Machine-learning estimates, not calculations

Q: What does estimated r²SCAN+rVV10 give for the C(111) (diamond type)–Tl(0001) interface (remark: this method failed its lab check)?
A: The work of separation is 0.66 J/m².

Q: What does estimated r²SCAN+rVV10 give for orthorhombic Zr₂Se(010)/hexagonal Sr(0001)?
A: The work of separation is 1.52 J/m².

Task: estimate the estimated r²SCAN+rVV10 result for R-3m PtCoO2(0001) on Fm-3m VH2(111).
Answer: work of separation 4.5 J/m²

Task: estimate the estimated r²SCAN+rVV10 result for cubic LaPt₂(100)/orthorhombic CrB₄(101).
Answer: work of separation 3.09 J/m²

Task: estimate the estimated r²SCAN+rVV10 result for orthorhombic Ni₃B(010)/cubic TmAu(111).
Answer: work of separation 3.81 J/m²

Task: estimate the estimated r²SCAN+rVV10 result for cubic CsF(100)/cubic Mg₃NF₃(100).
Answer: work of separation 1.43 J/m²

Task: estimate the estimated r²SCAN+rVV10 result for cubic Ir₂P(100)/trigonal La₂O₃(0001) (remark: this method failed a lab check: work of separation).
Answer: work of separation 1.56 J/m²

Q: What does estimated r²SCAN+rVV10 give for the Si₃N₄(101̄0) (α-silicon nitride type)–Mo(110) interface (remark: this method failed its lab check)?
A: The work of separation is 3.26 J/m².